To the reader: each result here is what a machine-learned model estimates the named functional would give, not a calculation or measurement. Some random noise has been added.

Method: surrogate HSE06 hybrid DFT; property: binding energy E<sub>b</sub> (> 0 is attractive) for neutral pair from neutral constituents; structure: interstitial Cu next to interstitial Zn in diamond cubic Si (Fd-3m); value: 0.6 eV.
System: ruthenium at a site normally held by Mo adjacent to one zinc atom adsorbed on the sheet in MoSe₂ monolayer; functional: surrogate HSE06 hybrid DFT; binding energy (drop in energy from two distant neutral defects to one neutral pair): about 1.39 eV.
Result for the Fe-Nb pair (Fe_i–Nb_Si) in Si, surrogate HSE06 hybrid DFT level, pairing energy (neutral pair from neutral constituents, positive if bound): 1.8 eV.
Surrogate HSE06 hybrid DFT puts the pair binding energy (positive means attraction) for neutral pair from neutral constituents for a Zr interstitial neighboring a Sr-for-B substitution in c-boron nitride at 5.1 eV.
Within the surrogate r2SCAN meta-GGA approximation, the best-site segregation energy (interface minus semiconductor interior) for V₅Si₃ on Ge(100) with an extra scandium atom between lattice sites at the interface (remark: an idealized interface) takes the value -2.86 eV.
Surrogate r2SCAN meta-GGA segregation energy (best interface site versus semiconductor bulk, negative values favour pile-up) for an extra hafnium atom between lattice sites at the plane of contact between Nb₅Si₃ (relaxed from COD 1528784) and Ge(111) (remark: an idealized interface): -2.8 eV.
The table lists the surrogate r²SCAN+rVV10 relaxed adhesion energy (work per area to split the interface, minimized over which surface keeps the impurity) for an overlayer of Ag(111) on C40-structured VSi₂(11-21) with 1.1e15 atoms/cm² of chlorine at the buried interface (remark: this method has passed no lab check, and failed one on pairs that react) as about 1.61 J/m².
In this work, the binding energy (positive if they attract) (between neutral defects) for copper at the hafnium position next to iron at an interstitial site in monoclinic ordered Hf0.5Zr0.5O2 (Pc, No. 7, chemically ordered alloy) at the surrogate HSE06 hybrid DFT level is 5.72 eV.
For the interface between CoAl(110) and B-terminated aluminium diboride-structured ScB₂(0001) containing oxygen impurities at 3.5e14 cm⁻² (remark: not checked against measurements), the surrogate r2SCAN meta-GGA relaxed film-substrate work of separation is about 2.5 J/m².
We consider a pair made of a Mo interstitial defect and Ge on a lattice site (Mo(i)–Ge(Si)) in diamond cubic Si (Fd-3m, cubic), for which the surrogate HSE06 hybrid DFT Eb (> 0 is attractive) for neutral pair from neutral constituents is 0.0 eV.
[surrogate r²SCAN+rVV10] The film-substrate work of separation (including relaxation, with the impurity remaining on the surface where it is more stable) for the Sb(0001)/X1 oxyorthosilicate-structured La₂SiO₅(100) interface with oxygen at a dose of 1.3e15 cm^-2 (remark: this method failed a lab check: a work of adhesion's change between two substrates) is about 0.2 J/m².
